Machine-learning estimates, not calculations

Q: What does ML-estimated hybrid DFT (HSE06) give for a nearest-neighbor Al_Hf–V_Hf pair in ferroelectric orthorhombic HfO₂?
A: The E_b for neutral pair from neutral constituents (energy cost of separating the pair) is 1.16 eV.

Task: estimate the estimated hybrid DFT (HSE06) result for a nearest-neighbor Sb_C–Oᵢ pair in 4H-SiC (remark: shallow levels aren't counted).
Answer: transition level (+/-) above E_v 1.93 eV